Estimated by a model fitted to DFT

Compound  Functional  Remark  Work of separation [J/m2]
Ir(110) (Fm-3m)/Zr2Ni(211) (I4/mcm) interface  surrogate r²SCAN+rVV10  -  5.95
P63/mmc V2AlC(0001) on R-3m Sb2Te3(0001)  surrogate r²SCAN+rVV10  this method failed a lab check: work of separation  2.1
V5Si3(101) (I4/mcm)/BaMg2As2(0001) (P-3m1) interface  surrogate r²SCAN+rVV10  this method failed a lab check: work of separation  1.65
NbN(10-11) (P-6m2)/IrSi(010) (Pnma) interface  surrogate r²SCAN+rVV10  -  3.86
Ir(111)/YB-terminated YB2(11−21) interface  surrogate r²SCAN+rVV10  this method has passed no lab check, and failed one on pairs that react  4.56
Mo3Si(100) (Pm-3n)/Gd2Ti2O7(110) (Fd-3m) interface  surrogate r²SCAN+rVV10  this method failed a lab check: work of separation  1.52
Mn5Ge3(10-10) (P63/mcm)/Rb2PbCl6(100) (Fm-3m) interface  surrogate r²SCAN+rVV10  this method failed a lab check: work of separation  0.76
NiAl(110)/Mo-terminated SrMoO3(001) interface  surrogate r²SCAN+rVV10  this method has passed no lab check, and failed one on pairs that react  1.87